ML-RPBE gives the (100) surface of FeSb (space group Fm-3m) an O adsorption energy (RPBE) of 0.76 eV. ML-BEEF-vdW, on RPBE's structures predicts that the (310) Nb3Pd surface (space group Pm-3m) has an energy of adsorption Ead of nitrogen at the BEEF-vdW level of -2.43 eV. an ML model of the study of adsorption in HSE06+D4 (starting from r2SCAN's structures) predicts that the (110) surface of Lu2Mo3O12 (space group Pbcn) has a F adsorption energy (HSE06+D4) of 1.58 eV. an ML model of the study of adsorption in HSE06+D4 (starting from r2SCAN's structures) predicts that the (010) surface of CdZn2O3 (space group Fdd2) has a H adsorption energy (HSE06+D4) of -0.55 eV. ML-RPBE gives the (10-1) Al2Co3Fe22LuSi3 surface (space group P2_1/m) a S adsorption energy (RPBE) of -2.40 eV. an ML model of the study of adsorption in HSE06 (starting from r2SCAN's structures) gives the (11-20) NiO3Ti surface (space group R-3) an OH adsorption energy (HSE06) of 0.94 eV. ML-RPBE gives the (102) surface of Fe9Co3PtN2 (space group Pmmm) an O adsorption energy (RPBE) of -0.60 eV. ML-RPBE gives the (001) Fe15GaGe4 surface (space group P4/mmm) a H adsorption energy (RPBE) of -0.45 eV. ML-RPBE predicts that the (100) AsBV surface (space group C2/m) has a Cl adsorption energy (RPBE) of -0.28 eV. ML-RPBE predicts that the (001) Au2C9Mg4Mo6Ta6 surface (space group C2/m) has a Cl adsorption energy (RPBE) of -1.45 eV. ML-RPBE gives the (010) surface of Ga2CoAs3 (space group Pmn21) a C adsorption energy (RPBE) of 4.07 eV. an ML model of the study of adsorption in HSE06+D4 (starting from r2SCAN's structures) predicts that the (102) Al8Co15Cu3Pt12 surface (space group P4/mmm) has a HSE06-D4 adsorption energy of OH of -0.99 eV. ML-RPBE predicts that the (10-10) Cu2GaSc surface (space group P6_3/mmc) has a RPBE adsorption energy of OH of -1.77 eV. an ML model of the study of adsorption in HSE06+D4 (starting from r2SCAN's structures) predicts that the (10-14) surface of Sr2Ti7O16 (space group R-3) has a HSE06-D4 adsorption energy of CO of -0.58 eV. an ML model of the study of adsorption in HSE06+D4 (starting from r2SCAN's structures) gives the (100) GaO9V3 surface (space group C2/c) an O adsorption energy (HSE06+D4) of 3.26 eV. ML-r2SCAN predicts that the (10-10) surface of RbLiSc2Nb6Te12 (space group P-3) has a r²SCAN ΔE_ads(N) of -1.67 eV. ML-RPBE predicts that the (10-10) surface of CoRhIrPd2 (space group P63mc) has a N adsorption energy (RPBE) of -0.06 eV. an ML model of the study of adsorption in HSE06+D4 (starting from r2SCAN's structures) gives the (101) GdMnSi surface (space group P4/nmm) an O adsorption energy (HSE06+D4) of -2.56 eV. ML-RPBE predicts that the (110) GaNaTe2 surface (space group I4/mcm) has an O adsorption energy (RPBE) of 1.30 eV. ML-r2SCAN predicts that the (010) surface of CaBi2O4 (space group Pbam) has a r²SCAN ΔE_ads(F) of 1.03 eV. ML-r2SCAN predicts that the (0001) Bi2Sn3Te6 surface (space group R-3m) has a r²SCAN ΔE_ads(F) of 0.86 eV. an ML model of the study of adsorption in HSE06+D4 (starting from r2SCAN's structures) predicts that the (001) Ag2Au10Mo21Pd3 surface (space group P4/mmm) has a HSE06-D4 adsorption energy of OH of 0.92 eV. ML-RPBE gives the (12-30) Ba2Rh2Zn surface (space group P6_3/m) a N adsorption energy (RPBE) of -0.09 eV. ML-r2SCAN gives the (110) TaW7 surface (space group Im-3m) an E_ads of CH3 (r2SCAN) of -0.12 eV. ML-BEEF-vdW, on RPBE's structures gives the (311) surface of LiV2 (space group Fd-3m) an energy of adsorption Ead of hydrogen at the BEEF-vdW level of -0.78 eV. ML-BEEF-vdW, on RPBE's structures predicts that the (111) surface of Ag3SiSe4 (space group P-43m) has an energy of adsorption Ead of hydrogen at the BEEF-vdW level of -0.33 eV. ML-r2SCAN predicts that the (100) Ga6Ta surface (space group P4/nbm) has a r²SCAN ΔE_ads(F) of -1.35 eV. ML-RPBE gives the (001) Co2LaNSb surface (space group Cmcm) a RPBE adsorption energy of OH of -1.17 eV. ML-r2SCAN gives the (20-21) Au3Co3La surface (space group P-62m) a r²SCAN ΔE_ads(S) of -2.37 eV. ML-RPBE gives the (111) surface of Sc4Al3In3Cu2 (space group C2/m) a RPBE adsorption energy of CO of -1.42 eV. ML-BEEF-vdW, on RPBE's structures predicts that the (110) surface of LuScRh2 (space group Fm-3m) has an energy of adsorption Ead of oxygen at the BEEF-vdW level of -1.83 eV. ML-r2SCAN predicts that the (30-32) surface of NiIrZn (space group P-62m) has an E_ads of NH3 (r2SCAN) of -1.07 eV.